{"compound": "MgTe/In0.3125Al0.6875As0.25Sb0.75 heterojunction, (110) orientation, at the in-plane lattice constant of Zn0.5625Cd0.4375Te", "method": "ML-HSE06 + SOC", "remark": "this method failed a lab check", "band offset VBM(MgTe) − VBM(In0.3125Al0.6875As0.25Sb0.75) [eV]": -1.26}
{"compound": "Na2MgGeTe4", "space_group": "Pmm2", "method": "ML-DFT (r2SCAN)", "high-frequency dielectric constant ε∞ (r2SCAN)": 6.55}